Predictions of a model fitted to DFT for possibly hypothetical materials (not calculations)

Q: What does ML-r2SCAN with HSE06's shift give for amorphous Zr58Bi33P9 oxide (remark: a learned potential made the glass; this method failed a lab check)?
A: The predicted Tauc gap is 3.99 eV.

Q: What does ML-r²SCAN give for Cu2Ba3O5 (space group Cmcm, #63)?
A: The shear modulus μ is 42.4 GPa.

Task: estimate the ML-r2SCAN+rVV10 result for Bi2Rb3Cl9 (space group P321, #150).
Answer: predicted band gap 3.50 eV

Task: estimate the ML-HSE result for Ta2SnO6 (space group P21/m, #11).
Answer: electronic dielectric constant 4.98

Task: estimate the ML-HSE06 with spin-orbit coupling result for CsNaZn2P2 (space group P-3m1).
Answer: predicted band gap 1.46 eV

Task: estimate the ML-r²SCAN result for Mg6Co2Ga (space group Imm2).
Answer: plasma frequency 3.16 eV

Task: estimate the ML-HSE result for BaLaMgSbO6 (space group F-43m).
Answer: predicted band gap 5.20 eV

Task: estimate the ML-r2SCAN+rVV10 result for Lu(0001) [P63/mmc] grown on InGaN2(010) [Pmc21] [wurtzite (10-10)] (remark: this method failed a lab check).
Answer: ideal work of separation (W_sep) 3.65 J/m^2